ML estimates for known or invented materials (not first-principles results)

We ran ML-r²SCAN on the (001) surface of PbTi2S5 (Pmmn) (from the bulk band edges) and found that its ionization energy is 4.86 eV.